Machine-learning estimates, not calculations

At the estimated HSE06 level, F on O's site next to interstitial Li in monoclinic HfO2 (P21/c) (remark: shallow levels aren't counted) shows a (-2/0) charge transition level above the VBM of 5.61 eV.
According to surrogate HSE06, the (Sn_Si + Te_Si) complex in 4H-carborundum (remark: shallow levels aren't counted) has a (+1/+2) charge transition level above the VBM of 2.28 eV.
At the surrogate HSE06 level, O on N's site next to Zn on B's site in BN (F-43m) (remark: shallow levels aren't counted) shows a (0/+1) charge transition level above the VBM of 0.12 eV.
At the ML-HSE06 level, Au on Si's site next to interstitial Co in diamond cubic Si (Fd-3m) (remark: shallow levels aren't counted) shows a (0/+1) charge transition level above the VBM of 0.3 eV.
According to ML-estimated HSE06, Mn on Al's site next to interstitial Fe in wurtzite AlN (P63mc) (remark: shallow levels aren't counted) has a (+1/+2) charge transition level above the VBM of 1.07 eV.
At the ML-HSE06 level, interstitial Be next to interstitial Mn in 2H-MoS2 (P63/mmc) (remark: shallow levels aren't counted) shows a (+2/+3) charge transition level above the VBM of 0.05 eV.
According to ML-predicted HSE06, the (Al_Zr + Ca_Zr) complex in ordered Hf0.5Zr0.5O2 (Pc, No. 7) (modeled as an ordered alloy) (remark: shallow levels aren't counted) has a (0/+1) charge transition level above the VBM of 0.72 eV.
At the estimated HSE06 level, the (Si_Ge + Y_Ge) complex in hexagonal germanium(IV) oxide (remark: shallow levels aren't counted) shows a (-1/0) charge transition level above the VBM of 1.95 eV.
At the ML-HSE06 level, As on O's site next to interstitial vanadium (V, which isn't a vacancy) in hexagonal La2O3 (P-3m1) (remark: shallow levels aren't counted) shows a (-2/-1) charge transition level above the VBM of 4.78 eV.
At the ML-HSE06 level, Al on Si's site next to Be on Si's site in beta-Si3N4 (P63/m) (remark: shallow levels aren't counted) shows a (-1/0) charge transition level above the VBM of 0.58 eV.
According to surrogate HSE06, the (Hf_Al + Nb_Al) complex in α-aluminum(III) oxide (remark: shallow levels aren't counted) has a (+2/+3) charge transition level above the VBM of 3.21 eV.
At the surrogate HSE06 level, the (Cl_i + Cl_i) complex in wurtzite gallium mononitride (remark: shallow levels aren't counted) shows a (-2/-1) charge transition level above the VBM of 3.12 eV.
At the estimated HSE06 level, the (Be_Ga + Lu_Ga) complex in β-gallium sesquioxide (remark: shallow levels aren't counted) shows a (0/+1) charge transition level above the VBM of 0.69 eV.
At the estimated HSE06 level, P on C's site next to interstitial H in C (Fd-3m) (remark: shallow levels aren't counted) shows a (+1/+2) charge transition level above the VBM of 0.53 eV.
At the ML-estimated HSE06 level, Sn on Ce's site next to Sr on Ce's site in ceria (CeO2) (Fm-3m) (remark: shallow levels aren't counted) shows a (-1/0) charge transition level above the VBM of 1.02 eV.
At the ML-predicted HSE06 level, the (C_Sn + Ga_O) complex in alpha-tin(II) oxide (remark: shallow levels aren't counted) shows a (+1/+3) charge transition level above the VBM of 0.28 eV.
According to ML-HSE06, the (La_Sc + P_Sc) complex in cubic scandium sesquioxide (Ia-3, No. 206) (remark: shallow levels aren't counted) has a (0/+2) charge transition level above the VBM of 3.87 eV.
At the estimated HSE06 level, the (Fe_Zn + Na_Zn) complex in zincite (zinc monoxide) (remark: shallow levels aren't counted) shows a (-1/0) charge transition level above the VBM of 2.35 eV.
According to estimated HSE06, the (Mg_Zn + Na_In) complex in indium gallium zinc oxide (P2/m, No. 10) (modeled as an ordered alloy) (remark: shallow levels aren't counted) has a (0/+1) charge transition level above the VBM of 0.12 eV.
According to surrogate HSE06, the (Be_Mg + Vac_O) complex in periclase (magnesium monoxide) (remark: shallow levels aren't counted) has a (+1/+2) charge transition level above the VBM of 3.03 eV.
According to estimated HSE06, the (N_O + Se_O) complex in antiferrodistortive strontium titanium trioxide (remark: shallow levels aren't counted) has a (+7/+8) charge transition level above the VBM of 0.34 eV.
At the surrogate HSE06 level, N on O's site next to interstitial Na in ZrSiO4 (I41/amd) (remark: shallow levels aren't counted) shows a (+5/+6) charge transition level above the VBM of 0.47 eV.
According to ML-predicted HSE06, Cu on Zr's site next to W on Zr's site in monoclinic ZrO2 (P21/c) (remark: shallow levels aren't counted) has a (-1/0) charge transition level above the VBM of 2.74 eV.
According to estimated HSE06, the (Ni_Ga + Mn_i) complex in zinc-blende gallium monophosphide (remark: shallow levels aren't counted) has a (-1/0) charge transition level above the VBM of 1.7 eV.